A (031) slab of orthorhombic P₃N₅ [No. 44] was studied in ML-r2SCAN+rVV10, where its IP equals 6.9 eV.

A (010) slab of orthorhombic Al₂CuAsTe₂ [No. 44] was studied in ML-r2SCAN+rVV10, where its IP equals 4.8 eV.

A (001) slab of monoclinic LaTl₂RbSeO₂ [No. 11] was studied in ML-r2SCAN+rVV10, where its IP equals 4.4 eV.

Within ML-r2SCAN meta-GGA, a (0001) slab of hexagonal MgTeO₃ [No. 182] is found to have an IP of 5.5 eV.

A (001) slab of orthorhombic Mn₃Cs₂O₄ [No. 72] was studied in ML-r2SCAN meta-GGA, where its IP equals 1.2 eV.

A (10-3) slab of monoclinic BiRh₂Hf₂Sb [No. 6] was studied in ML-r2SCAN meta-GGA, where its IP equals 4.0 eV.

Within ML-r2SCAN+rVV10, a (010) slab of monoclinic MoLaO₄ [No. 15] is found to have an IP of 4.0 eV.

Within ML-r2SCAN+rVV10, a (111) slab of monoclinic InZnSbTe [No. 4] is found to have an IP of 5.0 eV.

Within ML-r2SCAN+rVV10, a (101) slab of tetragonal ZnC₄O₄ [No. 140] is found to have an IP of 6.8 eV.

Within ML-r2SCAN meta-GGA, a (110) slab of orthorhombic ScY₃S₆ [No. 58] is found to have an IP of 5.9 eV.

Within ML-r2SCAN+rVV10, the (20-1) surface of Ba9As2Se6 [C2/m] is found to have an IP of 3.1 eV.

A (10-1) slab of monoclinic HfGe₂O₆ [No. 12] was studied in ML-r2SCAN+rVV10, where its IP equals 7.5 eV.

Within ML-r2SCAN+U+rVV10, a (11-2) slab of monoclinic WGd₂O₆ is found to have an IP of 6.5 eV.

A (100) slab of orthorhombic VO₂F [No. 62] was studied in ML-r2SCAN+rVV10, where its IP equals 9.3 eV.

Within ML-r2SCAN+rVV10, a (11-20) slab of trigonal SnAlSrH [No. 156] is found to have an IP of 4.2 eV.

A (001) slab of tetragonal BaHI [No. 129] was studied in ML-r2SCAN+rVV10, where its IP equals 6.3 eV.